All values below are estimates from a machine-learned model of what the named method would give, not calculations or measurements. Some random noise has been added.

ML-estimated hybrid DFT (HSE06) cluster binding energy (isolated neutral vacancy and dopants minus the neutral cluster) for the BiPV complex in diamond-cubic Ge (Fd-3m): about 3.3 eV.
Density functional theory with ML-estimated hybrid DFT (HSE06) puts the binding energy of the added interstitial for the complex formed when an extra Mo atom between lattice sites joins the N2V complex in diamond-cubic Ge (Fd-3m, cubic) (remark: all defects neutral) at 3.78 eV.
For a sulfur–bromine defect pair (S_i–Br_Ge) in zinc-blende Si0.5Ge0.5 (an ordered alloy), the binding energy of the complex (positive if bound) for neutral defects at the ML-estimated hybrid DFT (HSE06) level of theory is 2.6 eV.
Turning to Ga substituting for Si at the buried interface of TiIr-covered Si (110) (remark: an idealized interface), the ML-estimated DFT (r2SCAN) segregation energy per dopant atom amounts to -0.9 eV.
In ML-estimated hybrid DFT (HSE06), the total association energy (energy released when the vacancy and all dopants come together, all species neutral) associated with a vacant site bordered by one Sb and three Be in substitutional positions in diamond cubic silicon (#227) is about 6.5 eV.
Estimated segregation energy per atom (most stable interface position minus a position inside the semiconductor) for the Au interstitial located at the Si (110)/Y boundary (remark: an idealized interface) (ML-estimated DFT (r2SCAN)): -3.90 eV.
Note on Na at an interstitial site trapped by the vacancy-centred Bi2V cluster in germanium (Ge): sequential binding energy (energy with which the preformed neutral cluster holds one further neutral interstitial) with ML-estimated hybrid DFT (HSE06) is about 0.4 eV.
[ML-estimated hybrid DFT (HSE06)] The Eb (neutral pair from neutral constituents, energy released on pairing) for a complex of an interstitial vanadium atom and an interstitial O atom in cubic BAs (F-43m, No. 216) is 1.1 eV.
[ML-estimated hybrid DFT (HSE06)] The binding energy (positive if they attract) (between neutral defects) for the selenium-tungsten pair (Se_Ge–W_Ge) in α-germanium is 1.9 eV.
In this work, the binding energy (positive if they attract) (between neutral defects) for Fe on Si's site next to interstitial O in diamond cubic Si (Fd-3m) at the ML-estimated hybrid DFT (HSE06) level is about 0.42 eV.
When the O–Cu complex (O_{Se}–Cuᵢ) in zinc-blende ZnSe (#216) is treated with ML-estimated hybrid DFT (HSE06), the binding energy (positive if they attract) (between neutral defects) is 0.6 eV.
Turning to the Co_i defect attached to a vacant site bordered by two In in substitutional positions in Si (remark: all defects neutral), the ML-estimated hybrid DFT (HSE06) interstitial-to-cluster binding energy amounts to about 2.2 eV.
The table lists the ML-estimated r2SCAN+rVV10 interfacial work of separation (both surfaces relaxed, impurity retained by the one that binds it more strongly) for Ag (111) on W₂C (111) with O at an areal density of 7.1 nm^-2 between them (remark: this method has passed no lab check, and failed one on pairs that react) as about 0.7 J/m2.
The table lists the ML-estimated hybrid DFT (HSE06) Eb for neutral pair from neutral constituents (> 0 is attractive) for the (Sr_Zr–Ti_i) defect complex in zircon (ZrSiO4) as about 7.37 eV.
We consider the Li interstitial at the buried interface of a-Zr₀.₉Y₀.₁O₁.₉₅-covered Si (100) (remark: an idealized interface; a learned potential made the glass), for which the ML-estimated DFT (r2SCAN) minimum segregation energy (interface minus semiconductor interior, at the most favourable site) is about -2.4 eV.
ML-estimated hybrid DFT (HSE06) binding energy (positive = bound) for neutral defects for a hafnium interstitial defect complexed with a magnesium substitutional on germanium in zinc-blende SiGe (an ordered alloy): 2.3 eV.
Going by ML-estimated hybrid DFT (HSE06), the binding energy of the complex (> 0 is attractive) for neutral pair from neutral constituents for the Ge_Al–Nb_Al center in B3 aluminum arsenide should be 0.4 eV.
